Surrogate-model predictions

{"formula": "YOF", "case": "La atom at an interstitial site [+3], rhombohedral", "xc": "estimated HSE06", "migration barrier [eV]": 2.62}
{"formula": "silicon", "case": "In on Si's site next to Zn on Si's site", "xc": "ML-predicted HSE06", "remark": "shallow levels aren't counted", "+1/0 level, VBM-referenced [eV]": 0.01}
{"formula": "tetragonal GeO2", "case": "nearest-neighbour pair of the O vacancy and Ba occupying one Ge site", "xc": "ML-HSE06", "binding energy at E_F = mid-gap [eV]": 3.36}
{"formula": "4H-SiC", "case": "complex of the P_C substitutional defect and a single Si vacancy at nearest-neighbour separation", "xc": "estimated HSE06", "remark": "shallow levels aren't counted", "E(-2/-3) − E_VBM [eV]": 2.78}
{"formula": "wurtzite AlN", "case": "Be on Al's site next to Sc on Al's site", "xc": "surrogate HSE06", "remark": "shallow levels aren't counted", "(0/-1) level measured from the valence band maximum [eV]": 1.04}
{"formula": "SiGe", "case": "mobile interstitial Ni with charge +1, ordered zinc-blende", "xc": "ML-predicted HSE06", "migration barrier [eV]": 0.3}
{"formula": "CuAu-I ordered InGaAs2", "sg": "P-4m2", "case": "O_As-W_Ga pair, an ordered alloy", "xc": "ML-HSE06", "remark": "shallow levels aren't counted", "transition level above valence band (+1/0) [eV]": 0.5}
{"formula": "monoclinic ZrO2", "case": "Ga_Zr-Fe_i pair", "xc": "ML-predicted HSE06", "binding energy of the complex formed via Ga_Zr(-1) + Fe_i(0) → Ga_Zr–Fe_i(-1) [eV]": 0.53}
{"formula": "h-BN", "case": "first-neighbour pair formed by Mn on the B sublattice and interstitial Fe", "xc": "surrogate HSE06", "E_B (neutral) [eV]": 3.06}
{"formula": "monoclinic HfO2", "case": "Mo_Hf-Si_Hf pair", "xc": "surrogate HSE06", "remark": "shallow levels aren't counted", "depth of the +1/0 level below the CBM [eV]": 2.2}
{"formula": "diamond", "case": "Ge on the C sublattice directly beside an interstitial Cu atom", "xc": "ML-estimated HSE06", "complex binding energy, Ge_C(0) + Cu_i(0) → Ge_C–Cu_i(0) [eV]": 0.1}
{"formula": "wurtzite GaN", "case": "Al on Ga's site next to Sr on Ga's site", "xc": "ML-HSE06", "remark": "shallow levels aren't counted", "+1/0 thermodynamic level (from VBM) [eV]": 0.25}